Estimates from a network trained on simulations for real and hypothetical materials (not calculations).

Compound	Space group	System	Method	Remark	Result
AuBaGa2	Cmcm, orthorhombic	-	ML-r2SCAN	-	formation energy -0.58 eV per atom
ZrH on 4H-SiC(0001)	-	-	ML-r2SCAN	-	interface energy 1.19 J/m²
C7F9O6SSe	P-1, triclinic	-	ML-HSE06	-	predicted band gap 3.47 eV
NiRh2Y3	Cmcm, orthorhombic	-	ML-r2SCAN	-	resistivity at 300 K 28.1 μΩ cm
AuCu on α-Ga2O3 (0001)	-	-	ML-r2SCAN	-	interface energy 1.46 J/m²
Cd4SeS3	Pmn21	Li on Cd's site	ML-r2SCAN+rVV10 with HSE06 band edges	further charges may be stable	transition level above valence band (0/-1) 0.25 eV
Au3PdRh8Zn4(1 0 2) slab	Pmmm, orthorhombic	-	ML-r2SCAN	-	surface energy 1.67 J/m²
Ba6Sc5Si6BiO28	Ia-3d	-	ML-HSE06	-	predicted band gap 3.18 eV